LiOH (001) [P4/nmm] deposited on Ca₂SnO₄ (010) [Pbam] by ML-r²SCAN+rVV10 with HSE06 band edges → E_v(LiOH) - E_v(Ca₂SnO₄) -1.03 eV
amorphous Se₅₇S₂₂Ge₂₁ by ML-r²SCAN+D3 (remark: a learned potential made the glass) → formation energy -0.11 eV/atom
Y in Au at 850 K by ML-r²SCAN → grain boundary segregation free energy -0.39 eV
In₀.₆₈₇₅Ga₀.₃₁₂₅As/In₀.₃₇₅Al₀.₆₂₅As₀.₁₂₅Sb₀.₈₇₅ heterojunction grown on In₀.₆₂₅Al₀.₃₇₅As(001) by ML-HSE06 + spin-orbit coupling (remark: this method failed a lab check) → E_c(In₀.₃₇₅Al₀.₆₂₅As₀.₁₂₅Sb₀.₈₇₅) - E_c(In₀.₆₈₇₅Ga₀.₃₁₂₅As) 1.10 eV
Ba₈Cr₇O₂₁ (No. 115) by ML-r²SCAN+U → shear elastic modulus 51 GPa
film of LuRh₂ (110) [Fd3̄m] on Ba₃As₁₄ (010) [P2₁/c], fit 2 by ML-r²SCAN+rVV10 (remark: this method failed a lab check) → ideal work of separation (W_sep) 2.60 J m-2
Pmmn Cu3Sn(100) on R-3m KErS2(10-14) by ML-r²SCAN+rVV10 with HSE06 band edges (remark: this method failed a lab check; 4f levels left out) → n-type Schottky barrier height 1.16 eV
Ti₅As₄ (No. 87), (120) surface plane by ML-r²SCAN+rVV10 → vacuum work function 4.08 eV
Ba₂CrNpS₆ (No. 84) by ML-r²SCAN (remark: without LO-TO splitting) → top zone-centre optical mode 372 cm^-1
Al₄MgO₇ (No. 31), Al_Mg center by ML-HSE06 (remark: further charges may be stable) → acceptor ionization energy (-/0) 6.12 eV
Co₄Al₃B₂ (No. 123), vacancy-mediated B self-diffusion, path: the easiest by ML-r²SCAN on a learned potential's paths → migration energy 1.54 eV
Sr₂CaTc₃H₂₇ (No. 194) by ML-r²SCAN → ion-clamped dielectric constant 3.69
film of ZnTe (110) [F4̄3m] on KLaTe₂ (101̄4) [R3̄m] by ML-r²SCAN+rVV10 (remark: this method failed a lab check) → ideal work of separation (W_sep) 0.37 J m-2
Nb₂Mg₅ (No. 127) by ML-r²SCAN → plasma frequency 3.61 eV
a-SiO₂/a-HfO₂ interface with Al–Sc oxide interlayer (cation ratio 75:25) by ML-r²SCAN (remark: a learned potential made the glass; this method failed a lab check; the HfO2 is largely crystalline) → change in threshold voltage 0.070 V
Pt (001) in contact with Ta-terminated Ta₂N (0001) (ε-Fe2N type) by ML-r²SCAN+rVV10 (remark: this method failed a lab check) → separation work 6.44 J m-2
Au (111) [Fm3̄m]/PtP₂ (100) [Pa3̄], fit 3 by ML-r²SCAN+rVV10 with HSE06 band edges (remark: this method failed a lab check) → n-type Schottky barrier height 1.03 eV
NaTa₀.₅Sb₀.₅O₃/NaNbO₃ heterojunction grown on PbTiO₃(001) by an ML model of a dielectric-dependent hybrid + spin-orbit coupling (remark: this method failed a lab check) → E_v(NaTa₀.₅Sb₀.₅O₃) - E_v(NaNbO₃) -0.47 eV
MgAlSiO₄F (No. 15) by ML-r²SCAN → r2SCAN-BTE orientationally averaged lattice thermal conductivity at room temperature in the isotopically pure limit 12.9 W/(m K)
Y₁₂In₇Sb₂N₁₇ (No. 1), (11̄0) surface plane by ML-r²SCAN → specific surface energy 0.97 J m-2
Zn₂SnO₄ (No. 12), Ge_Zn center, Δμ at the growth limit of lowest defect ΔH_f by ML-r²SCAN with HSE06 band edges (remark: further charges may be stable) → defect formation energy at mid-gap -1.33 eV
Sr₆TiO₈ (No. 225), Al_Ti center by ML-r²SCAN with HSE06 band edges (remark: further charges may be stable) → acceptor ionization energy (-/0) 1.27 eV
Y₄AsSb₂ (No. 139) by ML-r²SCAN+rVV10 → shear elastic modulus 35.4 GPa
InNb₃O₆ (No. 182) by ML-r²SCAN (remark: without LO-TO splitting) → top zone-centre optical mode 700 cm^-1
Co₂SiGe (No. 4) by ML-r²SCAN → shear elastic modulus 107 GPa
NbNi₅Pt₆ (No. 65), (311) surface plane by ML-r²SCAN → vacuum work function 4.94 eV
HfSiO₄ covered by AlOs by ML-r²SCAN (remark: a learned potential made the glass) → W_sep (unrelaxed) 1.41 J m-2
YAsNb₂O₆ (No. 20) by ML-r²SCAN → shear elastic modulus 65 GPa
Ba₄Mo₃O₁₀ (No. 2) by ML-r²SCAN → shear elastic modulus 65 GPa
ScZn₁₂/diamond (111) interface by ML-r²SCAN → interfacial energy 3.17 J m-2
Pb (111) in contact with MoSi₂ (110) (molybdenum disilicide type) by ML-r²SCAN+rVV10 (remark: this method failed a lab check) → separation work 1.45 J m-2
Ca2NiSn8 (P4/mmm) by ML-r²SCAN → formation energy -0.24 eV/atom